Output of a DFT surrogate for materials that may not exist (not calculations)

With ML-r²SCAN shifted to the HSE06 gap, we obtain for SrIrTeO6 (P-31c) a refractive index at 589 nm (across c) of 2.14.
Calculations on HoCP<sub>2</sub> (Pnma, #62) with ML-r2SCAN yield an absorption of a small sphere in water (400 to 700 nm) of 11.1 μm²/μm³.
Calculations on Rh<sub>2</sub>AgZn<sub>9</sub> (P4/mmm, #123) with ML-r2SCAN yield a net moment of 0.000 μB/atom.
With ML-r²SCAN+rVV10, we obtain for TlMgScCl6 (P-31c) a cohesive energy of 3.93 eV/atom.
With ML-r2SCAN, we obtain for PuPd<sub>3</sub> (R-3m, #166) a density of 13.1 g/cm³.
With ML-r2SCAN, we obtain for Mg3Pd2Pt (P-3m1) a permittivity at 633 nm (ε1) of -10.1.
Calculations on Ba<sub>7</sub>HgCr<sub>8</sub>O<sub>32</sub> (P1, #1) with ML-r2SCAN yield a net moment of 0.000 μB/atom.
Calculations on Y<sub>3</sub>SiN<sub>2</sub> (Cmcm, #63) with ML-r2SCAN yield a daylight through a 10 nm film of 47.4 %.
With ML-r2SCAN, we obtain for Ca2CuFe3 (Fmmm) a resistivity times mean free path of 22.1 ×10⁻¹⁶ Ω m².
Calculations on ZrCoNiIn (F-43m, #216) with ML-r2SCAN yield a universal anisotropy index of 0.274.
Calculations on Ba<sub>2</sub>CaTeO<sub>8</sub> (Cm, #8) with ML-HSE06 yield an estimated least direct gap with spin-orbit coupling of 4.32 eV.
Calculations on La<sub>2</sub>Pd<sub>4</sub>InSn (P-3m1, #164) with ML-r2SCAN yield a permittivity at 633 nm (ε2) of 7.1.